Machine-learning estimates, not calculations

{"compound": "P-3m1 Ta2C(01-11) on Pnma Ni2Si(100)", "method": "ML-predicted r2SCAN+rVV10", "work of separation W_sep [J/m²]": 3.99}
{"compound": "P-3m1 Ac2O3 (0001) on top of Pnma NaMgF3 (001)", "method": "ML-predicted r2SCAN+rVV10", "work of separation W_sep [J/m²]": 1.06}
{"compound": "I4/mmm Pa(110) on Pnnm PtGe2(110)", "method": "ML-predicted r2SCAN+rVV10", "work of separation W_sep [J/m²]": 3.05}
{"compound": "C2/c Cu6Sn5 (100) on top of C2/c LiTa3O8 (110)", "method": "ML-predicted r2SCAN+rVV10", "remark": "this method failed a lab check: work of separation", "work of separation W_sep [J/m²]": 0.7}
{"compound": "Fm-3m Cu(100) on Pm-3m Ni3Ge(111)", "method": "ML-predicted r2SCAN+rVV10", "work of separation W_sep [J/m²]": 3.43}
{"compound": "Pm-3m TmAu (111) on top of P4/mmm CoPt (001)", "method": "ML-predicted r2SCAN+rVV10", "work of separation W_sep [J/m²]": 3.68}
{"compound": "Cmce Ga(111) on Fm-3m Ir(111)", "method": "ML-predicted r2SCAN+rVV10", "work of separation W_sep [J/m²]": 3.8}
{"compound": "Pbcn FeAl3Si2 (100) on top of P6/mmm VB2 (10-12)", "method": "ML-predicted r2SCAN+rVV10", "work of separation W_sep [J/m²]": 3.34}
{"compound": "Fm-3m LaSe(100) on C2/m CuAl(11-2)", "method": "ML-predicted r2SCAN+rVV10", "work of separation W_sep [J/m²]": 1.47}
{"compound": "Fm-3m Pt (100) on top of Cmcm Y3Ge4 (001)", "method": "ML-predicted r2SCAN+rVV10", "work of separation W_sep [J/m²]": 4.38}
{"compound": "P6_3/mmc V2GaC (10-10) on top of F-43m InP (110)", "method": "ML-predicted r2SCAN+rVV10", "remark": "this method failed a lab check: work of separation", "work of separation W_sep [J/m²]": 1.1}
{"compound": "Im-3m Nb(110) on Fm-3m Pt(100)", "method": "ML-predicted r2SCAN+rVV10", "work of separation W_sep [J/m²]": 6.46}
{"compound": "Pm-3m TbHg (110) on top of P-6m2 MoP (10-10)", "method": "ML-predicted r2SCAN+rVV10", "work of separation W_sep [J/m²]": 2.77}
{"compound": "P6/mmm LaCu2 (10-11) on top of P6_3mc BeO (10-10)", "method": "ML-predicted r2SCAN+rVV10", "remark": "this method failed a lab check: work of separation", "work of separation W_sep [J/m²]": 0.94}
{"compound": "P63/mmc MoS2(0001) on Fm-3m Cs2SnCl6(111)", "method": "ML-predicted r2SCAN+rVV10", "work of separation W_sep [J/m²]": 0.25}
{"compound": "I4/mmm SrGa4 (103) on top of R32 Ni3Se2 (10-11)", "method": "ML-predicted r2SCAN+rVV10", "work of separation W_sep [J/m²]": 1.14}